Estimated by a model fitted to DFT

monoclinic HfO2 (P21/c), I on O's site next to Zr on Hf's site
functional: surrogate HSE06
remark: shallow levels aren't counted
charge-state transition level (0/1-) referenced to the VBM: 4.99 eV

4H-SiC, pair made of Ga at the Si position and an interstitial Co atom (Ga<sub>Si</sub>–Co<sub>i</sub>)
functional: ML-estimated HSE06
E<sub>bind</sub> for n-type limit, E<sub>F</sub> = E<sub>c</sub> (positive if bound): 0.16 eV

GaN, pair made of C at the Ga position and Na at the Ga position (C<sub>Ga</sub>–Na<sub>Ga</sub>)
functional: ML-predicted HSE06
E<sub>bind</sub> for (C<sub>Ga</sub>-Na<sub>Ga</sub>)<sup>•</sup> formed from C<sub>Ga</sub><sup>•</sup> + Na<sub>Ga</sub><sup>×</sup> (positive if bound): 1.74 eV